Values estimated by a neural network for materials that may not exist (not calculations).

ML-r²SCAN run on WBi7Si8O28 (P1) finished: highest phonon frequency = 1124 cm-1
ML-r2SCAN+U run on Ba5Sr4Ca4Mn4O21 (Cc) finished: highest phonon frequency = 734 cm-1